Estimates, from a fitted model

Columns: ML-estimated thermal conductivity [W/(cm K)]; ML-estimated enthalpy of formation [eV per atom]; ML-estimated modulus of elasticity [GPa]
CrGaN3 0.136, -0.32, 180
InTe3Zr 0.0081, -0.76, 38.9
BaF5Li3 0.0266, -3.54, 83
GeIr2O8Sn 0.155, -1.35, 251
Cs10SrAl3F21 0.0070, -3.47, 36.1
ErLiS2 0.0301, -2.10, 82
Ag2AlGaS4 0.0085, -0.78, 58
Li0.88Ag0.1AlTe1.98Se0.02 0.0189, -0.79, 37.3
Pb0.9Ge0.1S 0.0087, -0.48, 57
As3InSr3 (P21/c, no. 14) 0.0121, -1.10, 63
germanous oxide (P63mc, no. 186) 0.083, -1.39, 61
Ga5KS6 0.0271, -1.07, 47.2
Fd-3m AgSc5Se8 0.0188, -1.67, 64
Rb2MgTe2 0.0087, -1.21, 18.4
Cs4Ca2Zn3F14 0.0129, -3.24, 63
Nb4RhSb 0.107, -0.35, 214
F4RbY (I41/a, no. 88) 0.0253, -3.98, 54
RuSbZr 0.093, -0.72, 158
Sn0.3Sr0.7F2 0.0128, -3.60, 70
CeIn12Pt4 (Im-3, no. 204) 0.166, -0.54, 95
lithium metahafnate 0.0388, -3.09, 169
VCoAs 0.058, -0.46, 218
AsTe3 0.0104, -0.02, 36.6
Cd5Sb6Si2 0.0208, -0.05, 54